| Formula | Theory | Remark | Effective work function [eV] |
|---|---|---|---|
| a-Al2O3/Os3Nb interface | ML-r²SCAN | a learned potential made the glass; this method failed a lab check | 4.34 |
| a-Al2O3/HfIn interface | ML-r²SCAN | a learned potential made the glass; this method failed a lab check | 3.96 |
| a-ZrO2/Ti3Sn interface, with 2 O/nm² at the interface | ML-r²SCAN | a learned potential made the glass; this method failed a lab check | 3.70 |
| crystalline TiZnN2 on amorphous ZrO2 | ML-r²SCAN | a learned potential made the glass; this method failed a lab check | 3.96 |
| a-HfO2/MoW interface, with 7 O/nm² at the interface | ML-r²SCAN | a learned potential made the glass; this method failed a lab check | 4.32 |
| a-ZrO2/Os3Ca interface | ML-r²SCAN | a learned potential made the glass; this method failed a lab check | 3.61 |
| crystalline Nb3Cr on amorphous Al2O3 with 4.5 O/nm² between them | ML-r²SCAN | a learned potential made the glass; this method failed a lab check | 4.08 |
| a-HfO2/Tc3Al interface | ML-r²SCAN | a learned potential made the glass; this method failed a lab check | 3.95 |
| Ti3Pd on amorphous SiO2 | ML-r²SCAN | a learned potential made the glass; this method failed a lab check | 3.88 |
| crystalline Pt3Ru on amorphous HfO2 with 4.5 O/nm² between them | ML-r²SCAN | a learned potential made the glass; this method failed a lab check | 5.86 |
| a-SiO2/TaGa interface | ML-r²SCAN | a learned potential made the glass; this method failed a lab check | 4.33 |
| Mg3Si on amorphous HfO2 | ML-r²SCAN | a learned potential made the glass; this method failed a lab check | 3.24 |